Estimated by a model fitted to DFT

silicon, Be substituting for Si with the Mn interstitial as its nearest neighbour / estimated HSE06 / binding energy (positive if they attract) (Be_Si(-2) + Mn_i(+2) → Be_Si–Mn_i(0)) 2.1 eV
4H-SiC, Al on the Si sublattice with Al occupying one Si site as its nearest neighbour / ML-HSE06 / energy released by the reaction Al_Si(0) + Al_Si(0) → Al_Si–Al_Si(0) 0.23 eV
baddeleyite-type HfO2, zirconium at a hafnium site beside tellurium on the oxygen site / ML-estimated HSE06 / fixed-charge binding energy for Te_O(+4) + Zr_Hf(0) → Te_O–Zr_Hf(+4) 0.18 eV
alpha-quartz SiO2, Br on the O site next to a F interstitial / estimated HSE06 / neutral-state association energy 5.91 eV
wurtzite GaN, Ta at a Ga site beside an O_N substitution / surrogate HSE06 / binding energy for O_N(+1) + Ta_Ga(+1) → O_N–Ta_Ga(+2) -0.51 eV